Learned estimates of DFT results for real and hypothetical materials (not calculations):

Q: What does ML-DFT-r2SCAN give for a-Al2O3-HfO2 (molar ratio 92.3:7.7) (remark: a learned potential made the glass)?
A: The total dielectric constant (electronic + ionic) is 9.0.

Q: What does an ML model of a dielectric-dependent hybrid+SOC give for the β-Al1.25In0.25Ga0.5O3/β-Al0.75In0.25GaO3 heterojunction on a (−201) β-Al1.5Ga0.5O3 substrate (remark: this method failed a lab check)?
A: The valence band offset ΔEv (positive if lower in β-Al0.75In0.25GaO3) is -0.17 eV.

Q: What does ML-HSE06+SOC give for the CdSTe (25% Te)/InGaP (31.25% In) heterojunction on a (001) InP substrate (remark: this method failed a lab check)?
A: The valence band offset ΔEv (positive if lower in In0.3125Ga0.6875P) is -0.40 eV.

Q: What does ML-r2SCAN+rVV10 with HSE06 band edges give for S at the Cl position in Fr2NaErCl6 [Fm-3m, No. 225] (remark: further charges may be stable; 4f levels left out)?
A: The ε(0/-1) − Ev is 2.75 eV.